Estimated by a model fitted to DFT

The cobalt interstitial adjacent to a substitutional hafnium impurity at the yttrium site in bixbyite yttrium(III) oxide was studied in ML-predicted HSE06 (remark: shallow levels aren't counted), where its E(0/1-) - E_VBM equals 5.27 eV.
Within ML-predicted HSE06, the carbon interstitial adjacent to a vacancy on the oxygen sublattice in quartz (silicon(IV) oxide) (space group P3_221, no. 154) (remark: shallow levels aren't counted) is found to have an E(3+/2+) - E_VBM of 0.09 eV.
Within ML-estimated HSE06, an oxygen interstitial adjacent to the copper interstitial in monoclinic hafnium dioxide (space group P2_1/c, no. 14) (remark: shallow levels aren't counted) is found to have an E(2+/0) - E_VBM of 1.87 eV.
Cd on C's site next to a vacancy of Si in 4H-SiC (space group P63mc) was studied in estimated HSE06 (remark: shallow levels aren't counted), where its E(2-/3-) - E_VBM equals 3.05 eV.
Within ML-HSE06, a substitutional zinc impurity at the aluminum site adjacent to a substitutional phosphorus impurity at the aluminum site in 2H-aluminium nitride (remark: shallow levels aren't counted) is found to have an E(1+/1-) - E_VBM of 4.41 eV.
A substitutional tellurium impurity at the oxygen site adjacent to a substitutional scandium impurity at the gallium site in β-gallia (space group C2/m, no. 12) was studied in ML-predicted HSE06 (remark: shallow levels aren't counted), where its E(4+/2+) - E_VBM equals 0.91 eV.
A substitutional tellurium impurity at the sulfur site adjacent to a substitutional magnesium impurity at the zinc site in zinc-blende ZnS (space group F-43m, no. 216) was studied in ML-predicted HSE06 (remark: shallow levels aren't counted), where its E(1+/0) - E_VBM equals 0.28 eV.
A substitutional nitrogen impurity at the oxygen site adjacent to a substitutional arsenic impurity at the oxygen site in periclase (magnesium monoxide) was studied in ML-estimated HSE06 (remark: shallow levels aren't counted), where its E(4+/3+) - E_VBM equals 0.86 eV.
A substitutional fluorine impurity at the sulfur site adjacent to a substitutional beryllium impurity at the molybdenum site in 2H-molybdenum(IV) sulfide (space group P6_3/mmc, no. 194) was studied in surrogate HSE06 (remark: shallow levels aren't counted), where its E(0/1-) - E_VBM equals 0.19 eV.
A silicon-on-oxygen antisite defect adjacent to a substitutional aluminum impurity at the hafnium site in hafnium(IV) silicate (space group I4_1/amd, no. 141) was studied in surrogate HSE06 (remark: shallow levels aren't counted), where its E(1-/2-) - E_VBM equals 4.69 eV.
Within estimated HSE06, a substitutional zirconium impurity at the gallium site adjacent to a substitutional selenium impurity at the arsenic site in zinc-blende gallium monoarsenide (space group F-43m, no. 216) (remark: shallow levels aren't counted) is found to have an E(2+/0) - E_VBM of 1.1 eV.
Within surrogate HSE06, a substitutional tungsten impurity at the hafnium site adjacent to a substitutional magnesium impurity at the zirconium site in ordered Hf0.5Zr0.5O2 (space group Pc, no. 7) (ordered alloy phase) (remark: shallow levels aren't counted) is found to have an E(3-/5-) - E_VBM of 5.27 eV.
Substitutional ruthenium adjacent to substitutional arsenic in germanium-I was studied in ML-HSE06 (remark: shallow levels aren't counted), where its E(1+/0) - E_VBM equals 0.66 eV.
Within ML-estimated HSE06, interstitial Ga next to interstitial H in wurtzite GaN (space group P63mc) (remark: shallow levels aren't counted) is found to have an E(2+/0) - E_VBM of 2.55 eV.
A substitutional zirconium impurity at the silicon site adjacent to a substitutional aluminum impurity at the silicon site in β-trisilicon tetranitride was studied in surrogate HSE06 (remark: shallow levels aren't counted), where its E(0/1-) - E_VBM equals 0.69 eV.
A substitutional tin impurity at the titanium site adjacent to a substitutional boron impurity at the strontium site in antiferrodistortive strontium titanium oxide was studied in surrogate HSE06 (remark: shallow levels aren't counted), where its E(1+/1-) - E_VBM equals 3.15 eV.
In on Al's site next to Si on O's site in θ-Al2O3 (space group C2/m) was studied in ML-predicted HSE06 (remark: shallow levels aren't counted), where its E(1-/2-) - E_VBM equals 4.95 eV.
Within ML-HSE06, a substitutional lanthanum impurity at the gallium site adjacent to a substitutional calcium impurity at the indium site in indium gallium zinc oxide (space group P2/m, no. 10) (ordered alloy phase) (remark: shallow levels aren't counted) is found to have an E(1+/0) - E_VBM of 0.37 eV.
As on O's site next to interstitial Li in hexagonal La2O3 (space group P-3m1) was studied in estimated HSE06 (remark: shallow levels aren't counted), where its E(6+/4+) - E_VBM equals 1.66 eV.
Within ML-predicted HSE06, the nickel interstitial adjacent to a substitutional molybdenum impurity at the gallium site in 3C-gallium monophosphide (remark: shallow levels aren't counted) is found to have an E(1+/0) - E_VBM of 1.05 eV.
A substitutional nitrogen impurity at the oxygen site adjacent to a substitutional aluminum impurity at the cerium site in ceria (cerium(IV) oxide) (space group Fm-3m, no. 225) was studied in ML-HSE06 (remark: shallow levels aren't counted), where its E(3+/2+) - E_VBM equals 1.76 eV.
Within estimated HSE06, the lithium interstitial adjacent to a substitutional antimony impurity at the zirconium site in monoclinic zirconium oxide (space group P2_1/c, no. 14) (remark: shallow levels aren't counted) is found to have an E(2+/0) - E_VBM of 3.34 eV.
Within ML-estimated HSE06, a silicon interstitial adjacent to substitutional phosphorus in diamond cubic elemental silicon (remark: shallow levels aren't counted) is found to have an E(0/1-) - E_VBM of 0.83 eV.
Within estimated HSE06, the sodium interstitial adjacent to a substitutional carbon impurity at the germanium site in zinc-blende Si0.5Ge0.5 (ordered alloy phase) (remark: shallow levels aren't counted) is found to have an E(1+/1-) - E_VBM of 0.99 eV.